1. ZnScInS₄ (Imma), (013)-oriented surface, from the bulk band edges: ML-HSE06 IP 6.59 eV
2. amorphous Hf62Fe38 oxide: ML-r2SCAN (remark: a learned potential made the glass) static k value 18.4